Estimated by a model fitted to DFT

crystal & theory & work of interfacial separation [J/m^2] \\
\hline
FePd(101) on CuAl$_2$(101) & ML-r2SCAN+rVV10 & 3.18 \\
Pd(111) on Ni(100) & ML-r2SCAN+rVV10 & 4.41 \\